A fitted model's guesses for possibly hypothetical materials:

With ML-DFT-r2SCAN, we obtain for Mn2PtAu3O18 in P1 a minimum lattice contribution to the thermal conductivity of 0.65 W/(m K).